Learned estimates of DFT results for materials that may not exist (not simulated directly).

We ran ML-r²SCAN+rVV10 with HSE06 band edges on I4/mmm In(001) on Pnma Na2S5(011), fit 2 (remark: this method failed a lab check) and found that its electron barrier is 1.3 eV.
When P4/mcc NbTe4(111) on F-43m GaSb(100) is calculated with ML-r²SCAN+rVV10 with HSE06 band edges (remark: this method failed a lab check), the electron barrier is 0.6 eV.
We ran ML-r²SCAN+rVV10 with HSE06 band edges on niobium arsenide (101)/Ca2AsI(0001) (remark: this method failed a lab check) and found that its electron barrier is 1.1 eV.
We ran ML-r²SCAN+rVV10 with HSE06 band edges on TiW(100) [bcc (100)]/triclinic HZO(001) [baddeleyite (001)] (remark: this method failed a lab check) and found that its electron barrier is 1.1 eV.
When Nb5Te4(110)/ErAuSn(110) is calculated with ML-r²SCAN+rVV10 with HSE06 band edges (remark: this method failed a lab check; 4f levels left out), the electron barrier is 0.2 eV.
We ran ML-r²SCAN+rVV10 with HSE06 band edges on Pm-3m ZrRh3(100) on Fm-3m SrF2(111), fit 2 (remark: this method failed a lab check) and found that its electron barrier is 2.7 eV.
When indium(110)/Hf2N2S(01-11) is calculated with ML-r²SCAN+rVV10 with HSE06 band edges (remark: this method failed a lab check), the electron barrier is 0.3 eV.
When YPt3(111)/potassium phosphide (0001) is calculated with ML-r²SCAN+rVV10 with HSE06 band edges (remark: this method failed a lab check), the electron barrier is 0.0 eV.
When hafnium(0001)/tungsten diselenide (0001) is calculated with ML-r²SCAN+rVV10 with HSE06 band edges (remark: this method failed a lab check), the electron barrier is 0.6 eV.
When tin(100)/copper niobium sulfide (100) is calculated with ML-r²SCAN+rVV10 with HSE06 band edges (remark: this method failed a lab check), the electron barrier is 1.1 eV.
We ran ML-r²SCAN+rVV10 with HSE06 band edges on Ni3Sn4(100)/barium telluride (100) (remark: this method failed a lab check) and found that its electron barrier is 0.6 eV.
When molybdenum disilicide (001)/barium zinc oxysulfide (010) is calculated with ML-r²SCAN+rVV10 with HSE06 band edges (remark: this method failed a lab check), the electron barrier is 0.8 eV.
We ran ML-r²SCAN+rVV10 with HSE06 band edges on trinickel diselenide (01-12)/hafnium disulfide (0001) (remark: this method failed a lab check) and found that its electron barrier is 0.3 eV.
We ran ML-r²SCAN+rVV10 with HSE06 band edges on Nb2AlC(0001)/silver aluminum selenide (101) (remark: this method failed a lab check) and found that its electron barrier is 0.6 eV.
We ran ML-r²SCAN+rVV10 with HSE06 band edges on AlB2-type yttrium disilicide (11-20)/cubic lanthanum aluminate (100) (remark: this method failed a lab check) and found that its electron barrier is 1.0 eV.
When Fm-3m Al(111) on R-3 MgTiO3(01-12), fit 3 is calculated with ML-r²SCAN+rVV10 with HSE06 band edges (remark: this method failed a lab check), the electron barrier is 0.9 eV.
We ran ML-r²SCAN+rVV10 with HSE06 band edges on tantalum(110)/strontium oxide (100), fit 2 (remark: this method failed a lab check) and found that its electron barrier is 0.5 eV.
When indium(101)/iron diphosphide (010) is calculated with ML-r²SCAN+rVV10 with HSE06 band edges (remark: this method failed a lab check), the electron barrier is 0.3 eV.
When P6/mmm TaB2(10-11) on P63/m Si3N4(10-10) is calculated with ML-r²SCAN+rVV10 with HSE06 band edges (remark: this method failed a lab check), the electron barrier is 3.6 eV.
We ran ML-r²SCAN+rVV10 with HSE06 band edges on P6/mmm ScB2(0001) on Fm-3m ZrO2(111) (remark: this method failed a lab check) and found that its electron barrier is 0.6 eV.
When holmium monosulfide (100)/magnesium germanium arsenide (100) is calculated with ML-r²SCAN+rVV10 with HSE06 band edges (remark: this method failed a lab check; 4f levels left out), the electron barrier is 0.8 eV.
When chromium antimonide (0001)/calcium sulfide (100) is calculated with ML-r²SCAN+rVV10 with HSE06 band edges (remark: this method failed a lab check), the electron barrier is 0.6 eV.
We ran ML-r²SCAN+rVV10 with HSE06 band edges on zirconium monotelluride (11-20)/orthorhombic barium titanate (100) (remark: this method failed a lab check) and found that its electron barrier is 0.2 eV.
When P63/mcm Zr5Al3C(10-10) on Pm-3m ScF3(110) is calculated with ML-r²SCAN+rVV10 with HSE06 band edges (remark: this method failed a lab check), the electron barrier is 1.8 eV.